The numbers that follow are not calculations or measurements: all are machine-learned estimates of what the specified method would give. Some random noise has been added.

Estimated interstitial-to-cluster binding energy for Ge containing one Nb atom in an interstitial position attached to the vacancy-centred Bi4V cluster (remark: all defects neutral) (surrogate HSE06): about 1.0 eV.
Estimated capture energy (drop in energy on adding one neutral interstitial to the neutral cluster) for the TeV complex in Ge (Fd-3m) after capturing Mn at an interstitial site (surrogate HSE06): about 3.2 eV.
This section concerns the S-on-N substitution immediately neighbouring Mn at a site normally held by Ga in wurtzite GaN, whose association energy (energy released on pairing, with all species neutral) in surrogate HSE06 is 1.5 eV.
The table lists the surrogate HSE06 pair binding energy for interstitial H as a nearest neighbour of Bi occupying one N site in wurtzite AlN (remark: all defects neutral) as about 0.3 eV.
Property: neutral-pair binding energy (positive when the pair is more stable than its separate neutral parts); system: one Mn atom in place of a host Si atom paired with one Pd atom in an interstitial position at nearest-neighbour distance in SiGe, ordered as zinc blende (the real alloy is random); surrogate HSE06 value: 1.4 eV.
Within the surrogate r2SCAN+rVV10 approximation, the work of adhesion (energy per area to part the interface into relaxed surfaces, leaving the impurity where the energy is lower) for Re(0001) on baddeleyite-type ZrO2(-111) with Cl impurities at 5.3e14 cm⁻² trapped beneath the film (remark: this method failed a lab check: a work of adhesion's change between two substrates) takes the value 0.3 J/m2.
For a substitutional Bi atom at the interface between V and SiGe(110) (remark: an idealized interface), we find the surrogate r2SCAN best-site segregation energy to be about -1.3 eV.
The relaxed work of separation that surrogate r2SCAN assigns to Au(111)/rhenium trioxide-type ReO3(110) with 3.8e14 Zr atoms per square centimetre between film and substrate (remark: not checked against measurements) is 1.34 J/m2.
Surrogate HSE06 binding energy for the nearest-neighbour pair of Bi substituting for Si and substitutional Cd on the Si site in SiGe (F-43m) (remark: all defects neutral): 1.02 eV.
The predicted defect-pair binding energy for the nearest-neighbour pair of Au substituting for Si and the Ni-on-Ge substitution in SiGe, ordered as zinc blende (the real alloy is random) (remark: all defects neutral), using surrogate HSE06, is about 0.43 eV.
The surrogate HSE06 data give the defect-pair binding energy for a single H atom replacing Se immediately neighbouring one Sb atom in place of a host Se atom in monolayer MoSe2 (remark: all defects neutral) as 1.3 eV.
